# Values estimated by a neural network for known or invented materials (not first-principles results)

monoclinic Mg-La-Rh compound Mg3LaRh2 (C2/m, no. 12)
functional: ML-r2SCAN
figure of merit ρ_0λ: 24.4 ×10⁻¹⁶ Ω m²

monoclinic calcium zinc germanide CaZn2Ge2 (C2/m, no. 12)
functional: ML-r2SCAN
figure of merit ρ_0λ: 78 ×10⁻¹⁶ Ω m²